Estimates, from a fitted model

Columns: ML-estimated volume per atom V₀ [Å³/atom]; ML-estimated bulk modulus K [GPa]; ML-estimated Debye temperature θ_D [kelvin]
LiCo2Mo4O10F4: 12.77, 79, 362
Ni₃Tb₄(SeF)₆: 17.30, 75, 267
Fe₀.₉₉₇Al₁.₉₉₈Cr₀.₀₀₂Be₀.₀₀₃O₄: 9.66, 206, 697
MnH₈C₁₂S₂N₄Cl₂ [P1̄, No. 2]: 13.16, 16.1, 257
RbSnF5: 16.47, 23.0, 242
LiAlC: 10.13, 118, 960
GdTlW₂O₈: 13.83, 111, 291
Sc2Ge3B2Se6: 21.4, 42.2, 248